Estimated by a model fitted to DFT

crystal & symmetry & case & method & migration barrier [eV] \\
\hline
CdTe & F-43m & Au migration by the interstitial mechanism, zinc-blende, charge -1 & ML-predicted HSE06 & 0.72 \\
diamond-cubic C & - & $\mathrm{O_{i}}$ diffusion, net charge 0 & ML-predicted r2SCAN & 3.34 \\
wurtzite BeO & - & $\mathrm{S_{i}}$ diffusion, doubly negative & ML-estimated HSE06 & 2.3 \\
C54 TiSi$_2$ & - & vacancy-mediated Ag diffusion on the Si sublattice & ML-r2SCAN & 1.32 \\
MgO & Fm-3m & Y migration by the interstitial mechanism, rock-salt, charge +3 & ML-estimated r2SCAN & 3.17 \\
diamond-cubic Ge & - & $\mathrm{Au_{i}}$ diffusion, singly positive & ML-estimated HSE06 & 0.18 \\
diamond-cubic Si & - & vacancy-mediated C diffusion on the Si sublattice, singly negative & estimated HSE06 & 2.68 \\
rocksalt TiC & - & vacancy-mediated vanadium diffusion on the C sublattice & ML-estimated r2SCAN & 4.57 \\
BN & P63/mmc & Co migration by the interstitial mechanism, hexagonal, charge +1 & ML-predicted r2SCAN & 0.26 \\
zincblende ZnTe & - & $\mathrm{Ta_{i}}$ diffusion, triply positive & surrogate r2SCAN & 1.55 \\
4H-SiC & - & $\mathrm{Cu_{i}}$ diffusion, net charge 0 & surrogate r2SCAN & 1.16 \\
ordered zincblende SiGe & - & interstitial vanadium diffusion, doubly positive & ML-r2SCAN & 1.45 \\
zincblende BAs & - & $\mathrm{N_{i}}$ diffusion, net charge 0 & estimated r2SCAN & 1.49 \\
bixbyite In$_2$O$_3$ & - & $\mathrm{Mn_{i}}$ diffusion, singly positive & surrogate r2SCAN & 0.92 \\
AlAs & F-43m & Se migration by the vacancy mechanism, zinc-blende, on As's site, paired with a vacancy of As, charge +2 & surrogate r2SCAN & 2.94 \\
polar orthorhombic HfO$_2$ & - & $\mathrm{Ru_{i}}$ diffusion, doubly positive & ML-r2SCAN & 2.86 \\
zincblende InP & - & vacancy-mediated C diffusion on the P sublattice, net charge 0 & ML-predicted r2SCAN & 2.26 \\
rocksalt TaC & - & vacancy-mediated Mg diffusion on the Ta sublattice & ML-estimated r2SCAN & 4.53 \\
β-Ga$_2$O$_3$ & - & $\mathrm{Au_{i}}$ diffusion, singly negative & ML-predicted r2SCAN & 0.84 \\
rhombohedral LaAlO$_3$ & - & $\mathrm{Ca_{i}}$ diffusion, doubly positive & estimated r2SCAN & 1.64 \\
wurtzite GaN & - & vacancy-mediated Li diffusion on the Ga sublattice, net charge -5 & ML-r2SCAN & 1.83 \\
bulk 2H-WSe$_2$ & - & $\mathrm{Ca_{i}}$ diffusion, doubly positive & estimated r2SCAN & 1.5 \\
bixbyite Sc$_2$O$_3$ & - & $\mathrm{Zr_{i}}$ diffusion, doubly positive & surrogate HSE06 & 2.14 \\
rutile TiO$_2$ & - & $\mathrm{Ta_{i}}$ diffusion, net charge +5 & estimated r2SCAN & 1.34 \\